Surrogate-model predictions

hexagonal GaN, substitutional La on the Ga sublattice paired with substitutional Mg on the Ga sublattice
functional: ML-estimated HSE06
remark: shallow levels aren't counted
(0/-1) level measured from the valence band maximum: 0.8 eV

α-Al2O3, F_O-N_i complex
functional: surrogate HSE06
remark: shallow levels aren't counted
thermodynamic charge transition level (+2/+1) from the valence band: 2.29 eV

α-quartz SiO2, Zr substituting for Si with the Sc_Si substitutional defect as its nearest neighbour
functional: ML-estimated HSE06
fixed-charge binding energy for Sc_Si(+1) + Zr_Si(0) → Sc_Si–Zr_Si(+1): 0.67 eV

wurtzite AlN in P63mc, C on Al's site next to Si on Al's site
functional: ML-HSE06
binding energy (positive if they attract) (Fermi level at the valence band's top): -0.43 eV

B4 ZnO, Ti_Zn substitution paired with titanium substituting for zinc
functional: ML-HSE06
remark: shallow levels aren't counted
+4/+3 transition level relative to the CBM (downward): 1.07 eV

monoclinic HfO2, interstitial Cu next to interstitial O
functional: surrogate HSE06
reaction energy gain for Cu_i(-1) + O_i(-2) → Cu_i–O_i(-3): 0.13 eV

Si-I, Hf on Si's site next to interstitial O
functional: ML-HSE06
defect-pair binding energy for Hf_Si(0) + O_i(0) → Hf_Si–O_i(0): 0.38 eV

In0.5Ga0.5As, with In and Ga in alternate (001) planes (the real alloy is mostly random), magnesium atom occupying a gallium site beside a calcium atom occupying an indium site
functional: estimated HSE06
remark: shallow levels aren't counted
0/-1 charge-state transition energy above the VBM: 0.05 eV

4H-silicon carbide in #186, interstitial vanadium diffusion, q=-1
functional: ML-estimated DFT-r2SCAN
migration barrier: 2.79 eV

hafnon, HfSiO4, Fe_Hf-N_i pair
functional: estimated HSE06
energy lowering upon pairing, Fe_Hf(-1) + N_i(0) → Fe_Hf–N_i(-1): 1.12 eV

monoclinic Ga2O3, titanium substituting for gallium paired with a Ni_i interstitial
functional: surrogate HSE06
charge-neutral pair binding energy: 0.15 eV

monoclinic ZrO2 in P21/c, Y on the Zr sublattice with substitutional Ga on the O site as its nearest neighbour
functional: ML-estimated HSE06
equilibrium binding energy at the host's own trapped hole's level: 0.87 eV

BAs, B-site Y with an adjacent B vacancy, q = +1, zinc-blende
functional: ML-estimated r2SCAN
energy barrier for diffusion (excluding formation): 4.28 eV

CdTe in F-43m, diffusing N interstitials in charge state -3, zinc-blende
functional: surrogate r2SCAN
migration enthalpy: 1.32 eV

bixbyite In2O3, Mg on In's site next to interstitial O
functional: ML-predicted HSE06
association energy for Mg_In(-1) + O_i(+1) → Mg_In–O_i(0): 1.13 eV

wurtzite BeO in P63mc, substitutional Y on the Be site in the first coordination shell of interstitial K
functional: ML-estimated HSE06
binding energy for Y_Be(+1) + K_i(+1) → Y_Be–K_i(+2): -0.53 eV

rhombohedral LiTaO3, diffusing Na interstitials carrying total charge +1
functional: ML-r2SCAN
migration energy: 1.71 eV